Rough figures, taken from calculations and perturbed at random

Calculations on a fluorine–aluminum defect pair (F_i–Al_Hf) in monoclinic HfO2 in #14 with approximate HSE06 hybrid DFT (remark: Al_Hf–F_i(0) can rearrange into a lower defect; Al_Hf–F_i can rearrange into a lower defect; the host may rearrange around F_i(0); F_i can rearrange into a lower defect) yield an E_bind for Al_Hf⁰ + F_i⁰ → (Al_Hf–F_i)⁰ (isolated defects minus complex) of 2.4 eV.

Calculations on a hafnium–gallium defect pair (HfAl–GaAl) in theta-Al2O3 with approximate HSE06 hybrid DFT yield an E_bind for E_F at midgap (isolated defects minus complex) of -0.04 eV.